A fitted model's guesses for materials that may not exist (not simulated directly)

Within ML-r2SCAN, SrAg₂P₄O₁₂ (space group P4/nbm, no. 125) is found to have a bulk modulus of 73 GPa.